Predictions of a model fitted to DFT for possibly hypothetical materials:

According to ML-r2SCAN+U, In2NiO4 (Imma, No. 74) (300 K) has an isotope-pure lattice thermal conductivity (LTC) of 20.5 W/(m·K).

At the ML-r²SCAN level, SnGe19Si12 (I-43m) (at 300 K) shows an isotope-pure lattice thermal conductivity (LTC) of 25.7 W/(m·K).

According to ML-HSE06, amorphous germanium-antimony-tellurium-selenium (26 at.% Ge, 17 at.% Sb, 21 at.% Te and 36 at.% Se) (remark: a learned potential made the glass) has an estimated band gap excluding tail states of 1.63 eV.

According to ML-HSE06, Nd3S2Br5 (Pnma, No. 62) has a high-frequency dielectric constant of 4.79.

According to ML-DD-RSH-CAM, V_P in SnCdAsP (I212121, No. 24) (remark: further charges may be stable) has an acceptor ionization energy (0/1−) of 0.54 eV.

At the ML-HSE06 + SOC level, the junction between Zn0.75Cd0.25Te and InSb, strained to GaSb (001) (remark: this method failed a lab check) shows a band offset VBM(Zn0.75Cd0.25Te) − VBM(InSb) of -0.95 eV.

At the ML-r2SCAN+rVV10 level, La2Sr3 (Cm, No. 8) shows an intraband plasma frequency of 1.14 eV.

At the ML-r2SCAN with HSE06's shift level, amorphous (Te0.55Si0.36Ge0.09)O2 (remark: a learned potential made the glass; this method failed a lab check) shows an estimated optical band gap (Tauc) of 3.79 eV.

According to ML-HSE06 + SOC, In0.875Ga0.125P/Al0.9375Ga0.0625As0.625Sb0.375 on InP(001) (remark: this method failed a lab check) has a band offset VBM(In0.875Ga0.125P) − VBM(Al0.9375Ga0.0625As0.625Sb0.375) of -0.37 eV.

At the ML-r²SCAN level, neutral V_Be in Ga4BeAs4S (R3m, No. 160) (beryllium-rich environment) shows a ΔEf of 2.31 eV.

At the ML-r²SCAN level, Al2AuMg3 (P4/mmm, No. 123) shows an E_form of -0.17 eV per atom.

At the ML-r2SCAN+rVV10 level, C9H7AgN2 (P21) shows an estimated band gap Eg of 2.80 eV.

According to ML-r²SCAN, Ni2Sc2Ti (P4/mbm, No. 127) has an E_form of -0.31 eV per atom.

At the ML-r²SCAN level, Cu3Pd2RhScLa2 (Amm2, No. 38) shows an estimated band gap Eg of 0.00 eV.

According to ML-r2SCAN+U, FeCr2TiO6 (R3) (remark: without LO-TO splitting) has a maximum zone-center phonon frequency (no LO-TO splitting) of 678 cm^-1.

At the ML-r²SCAN level, RuLaBa3O6 (R-3c, No. 167) shows an elastic shear modulus of 44.9 GPa.

According to ML-r²SCAN, CoFeB4 (P21/c, No. 14) has a direction-averaged coefficient of linear thermal expansion (CLTE) at 300 K of 6.5 ppm/K.

At the ML-r2SCAN+U level, BaV2O(PO4)2 (Pnma) (at 300 K) shows an isotope-pure lattice thermal conductivity (LTC) of 1.75 W/(m·K).

According to ML-r2SCAN+rVV10, InMg2O3 (P-3m1, No. 164) has an estimated band gap Eg of 0.37 eV.

According to ML-r²SCAN, a RhFeZnO4(001) slab (Imma, No. 74) has a surface formation energy of 1.49 J m-2.

At the ML-r2SCAN+rVV10 level, In(101) on TiAl-ended Ti3AlC(111) (antiperovskite structure) (remark: this method failed a lab check) shows an ideal work of separation of 2.60 J m-2.

According to ML-r²SCAN, the a-Al2O3–crystalline TcW interface, with 2 O/nm² at the interface (remark: a learned potential made the glass; this method failed a lab check) has an effective gate work function φm,eff of 4.51 eV.

According to ML-r²SCAN, GeSe (F-43m, No. 216) (remark: without LO-TO splitting) has a maximum zone-center phonon frequency (no LO-TO splitting) of 202 cm^-1.

At the ML-r2SCAN+rVV10 level, amorphous Si0.457N0.543:H (19 at.% H, 2.613 g/cc) (remark: a learned potential made the glass) shows a formation energy of -0.83 eV per atom.

At the ML-r²SCAN level, amorphous Si36.3B1.9O34.6N27.2 (remark: a learned potential made the glass) shows a static dielectric constant ε0 of 5.68.

At the ML-HSE06 + SOC level, the junction between In0.125Al0.5Ga0.375N and Al0.5625Ga0.4375N, strained to GaN (10−10) (remark: this method failed a lab check) shows a band offset CBM(Al0.5625Ga0.4375N) − CBM(In0.125Al0.5Ga0.375N) of 0.42 eV.

According to ML-r²SCAN, a PdCu3O4(011) slab (Fmmm, No. 69) has a surface formation energy of 1.13 J m-2.

At the ML-r²SCAN level, YLiOTe (P4/nmm) shows an effective mass of a hole (m*h) of 0.52 m_e.

According to ML-r2SCAN+rVV10, Fe3Te2O6Br2 (C2/m, No. 12) (300 K) has an isotope-pure lattice thermal conductivity (LTC) of 2.10 W/(m·K).

According to ML-r²SCAN, HfNi2Si2 on a ZnTe(001) substrate has an interfacial energy per unit area (γ_int) of 1.18 J m-2.

According to ML-r2SCAN, quasi-harmonic to first order, Rh3Sc2 (Cmce, No. 64) has an αV/3 at 300 K (r2SCAN) of 9.6 ppm/K.

According to ML-HSE06 + SOC, the junction between Si0.3125Ge0.6875 and Si0.625Ge0.375, strained to Ge0.9Sn0.1 (001) (remark: this method failed a lab check) has a band offset VBM(Si0.3125Ge0.6875) − VBM(Si0.625Ge0.375) of 0.14 eV.